{"formula": "PdGa5 on top of CdS (0001)", "xc": "ML-r2SCAN", "interface energy per unit area [J/m2]": 0.15}
{"formula": "Y5Si3 on top of 3C-SiC (110)", "xc": "ML-r2SCAN", "interface energy per unit area [J/m2]": 1.79}